# Predictions of a model fitted to DFT (not calculations)

CaHf2TeO8 [No. 146], (11-23) surface, from the bulk band edges
functional: ML-DFT-HSE06
ionization potential: 7.9 eV

SrCeV2O8 [No. 119], (101) surface, from the bulk band edges
functional: ML-DFT-r2SCAN
ionization potential: 6.2 eV

MnS [Fm-3m], (210) surface, from the bulk band edges
functional: ML-r2SCAN+U
ionization potential: 5.2 eV

Bi2SiS5 [No. 19], (120) surface, from the bulk band edges
functional: ML-DFT-HSE06
ionization potential: 6.5 eV